{"formula": "film of trigonal HfS2(0001) on trigonal CaSb2O6(10-11)", "xc": "ML-r²SCAN+rVV10 with HSE06 band edges", "valence-band offset (HfS2 minus CaSb2O6) [eV]": 1.9}
{"formula": "film of cuprite Cu2O(110) on Rb2ZrCl6(110) (Fm-3m)", "xc": "ML-r²SCAN+rVV10 with HSE06 band edges", "valence-band offset (Cu2O minus Rb2ZrCl6) [eV]": 3.3}
{"formula": "film of trigonal HfS2(0001) on cubic BaO(100), fit 2", "xc": "ML-r²SCAN+rVV10 with HSE06 band edges", "valence-band offset (HfS2 minus BaO) [eV]": -0.8}
{"formula": "film of cubic SrF2(111) on orthorhombic Cs2P3(111)", "xc": "ML-r²SCAN+rVV10 with HSE06 band edges", "valence-band offset (SrF2 minus Cs2P3) [eV]": -6.3}
{"formula": "Fm-3m NaBr(100) on I4/mmm OsAl2(101)", "xc": "ML-r²SCAN+rVV10 with HSE06 band edges", "valence-band offset (NaBr minus OsAl2) [eV]": -3.7}
{"formula": "film of cubic BAs(110) on hexagonal YCuO2(11-22), fit 2", "xc": "ML-r²SCAN+rVV10 with HSE06 band edges", "valence-band offset (BAs minus YCuO2) [eV]": 1.5}
{"formula": "film of rhombohedral AlF3(01-12) on cubic Ge(100), fit 2", "xc": "ML-r²SCAN+rVV10 with HSE06 band edges", "valence-band offset (AlF3 minus Ge) [eV]": -7.2}
{"formula": "film of rhombohedral RbIO3(11-20) on cubic KZnF3(110)", "xc": "ML-r²SCAN+rVV10 with HSE06 band edges", "valence-band offset (RbIO3 minus KZnF3) [eV]": 1.5}
{"formula": "film of orthorhombic ZnCl2(010) on t-HfO2(001)", "xc": "ML-r²SCAN+rVV10 with HSE06 band edges", "valence-band offset (ZnCl2 minus HfO2) [eV]": 0.5}
{"formula": "film of NaCl-type NaI(100) on trigonal Li2ZrF6(10-10)", "xc": "ML-r²SCAN+rVV10 with HSE06 band edges", "valence-band offset (NaI minus Li2ZrF6) [eV]": 4.9}
{"formula": "film of tetragonal GeO2(101) on α-GaGeTe(0001)", "xc": "ML-r²SCAN+rVV10 with HSE06 band edges", "valence-band offset (GeO2 minus GaGeTe) [eV]": -3.6}
{"formula": "film of hexagonal CdSe(11-20) on trigonal La2O3(01-11)", "xc": "ML-r²SCAN+rVV10 with HSE06 band edges", "valence-band offset (CdSe minus La2O3) [eV]": 1.0}
{"formula": "film of cubic K2PtCl6(100) on α-Li2O(111)", "xc": "ML-r²SCAN+rVV10 with HSE06 band edges", "valence-band offset (K2PtCl6 minus Li2O) [eV]": -1.3}
{"formula": "P21/c LaTaO4(001) on F-43m ZnS(110)", "xc": "ML-r²SCAN+rVV10 with HSE06 band edges", "valence-band offset (LaTaO4 minus ZnS) [eV]": -1.8}
{"formula": "P3221 SiO2(10-10) on Pmc21 ScAlN2(100) [wurtzite (11-20)]", "xc": "ML-r²SCAN+rVV10 with HSE06 band edges", "valence-band offset (SiO2 minus ScAlN2) [eV]": -2.7}
{"formula": "film of rhombohedral RbSmO2(0001) on cubic SrZrO3(100)", "xc": "ML-r²SCAN+rVV10 with HSE06 band edges", "remark": "4f levels left out", "valence-band offset (RbSmO2 minus SrZrO3) [eV]": 3.6}
{"formula": "film of cubic CuI(110) on cubic SrTiO3(110), fit 2", "xc": "ML-r²SCAN+rVV10 with HSE06 band edges", "valence-band offset (CuI minus SrTiO3) [eV]": 2.3}
{"formula": "film of cubic AgBr(110) on monoclinic BiScO3(010)", "xc": "ML-r²SCAN+rVV10 with HSE06 band edges", "valence-band offset (AgBr minus BiScO3) [eV]": 1.1}
{"formula": "P-3m1 MgBr2(0001) on P213 ZrOS(100)", "xc": "ML-r²SCAN+rVV10 with HSE06 band edges", "valence-band offset (MgBr2 minus ZrOS) [eV]": -2.6}
{"formula": "Fm-3m LaN(100) on Pmc21 InGaN2(100) [wurtzite (11-20)]", "xc": "ML-r²SCAN+rVV10 with HSE06 band edges", "valence-band offset (LaN minus InGaN2) [eV]": 0.3}
{"formula": "film of t-ZrO2(001) on t-ZrO2(100)", "xc": "ML-r²SCAN+rVV10 with HSE06 band edges", "valence-band offset (film minus the substrate) [eV]": -0.3}
{"formula": "P-3m1 Mg3Nb6O11(01-12) on F-43m BN(110)", "xc": "ML-r²SCAN+rVV10 with HSE06 band edges", "valence-band offset (Mg3Nb6O11 minus BN) [eV]": 2.3}
{"formula": "film of rhombohedral Ga3PO7(11-20) on cubic RbI(100)", "xc": "ML-r²SCAN+rVV10 with HSE06 band edges", "valence-band offset (Ga3PO7 minus RbI) [eV]": -1.3}
{"formula": "film of cubic HfO2(110) on hexagonal WS2(0001)", "xc": "ML-r²SCAN+rVV10 with HSE06 band edges", "valence-band offset (HfO2 minus WS2) [eV]": -1.0}
{"formula": "P-3m1 HfS2(0001) on P4/nmm LaOF(101)", "xc": "ML-r²SCAN+rVV10 with HSE06 band edges", "valence-band offset (HfS2 minus LaOF) [eV]": -0.1}
{"formula": "film of tetragonal Si3Ge(110) [diamond structure (100)] on trigonal MgI2(0001), fit 2", "xc": "ML-r²SCAN+rVV10 with HSE06 band edges", "valence-band offset (Si3Ge minus MgI2) [eV]": 2.0}
{"formula": "Fm-3m ScN(100) on P42/mbc PdSe(001)", "xc": "ML-r²SCAN+rVV10 with HSE06 band edges", "valence-band offset (ScN minus PdSe) [eV]": 0.2}
{"formula": "film of orthorhombic ZnCl2(110) on zircon-type YVO4(110)", "xc": "ML-r²SCAN+rVV10 with HSE06 band edges", "valence-band offset (ZnCl2 minus YVO4) [eV]": 0.7}
{"formula": "P42/mnm ZnF2(101) on Cmcm Ta3N5(110)", "xc": "ML-r²SCAN+rVV10 with HSE06 band edges", "valence-band offset (ZnF2 minus Ta3N5) [eV]": -3.2}
{"formula": "P4mm PbTiO3(100) on P21/c CaTiSiO5(100)", "xc": "ML-r²SCAN+rVV10 with HSE06 band edges", "valence-band offset (PbTiO3 minus CaTiSiO5) [eV]": 1.8}
{"formula": "film of monoclinic In2Ge2O7(010) on trigonal BaMg2P2(0001)", "xc": "ML-r²SCAN+rVV10 with HSE06 band edges", "valence-band offset (In2Ge2O7 minus BaMg2P2) [eV]": -3.2}
{"formula": "film of rhombohedral LiRhO2(0001) on orthorhombic BeSiN2(010)", "xc": "ML-r²SCAN+rVV10 with HSE06 band edges", "valence-band offset (LiRhO2 minus BeSiN2) [eV]": 1.5}